At the ML-DFT-r2SCAN level, the (01-1) surface plane of AgGa<sub>6</sub>Al [P-1, triclinic] shows an E<sub>surf</sub> of 0.60 J m⁻².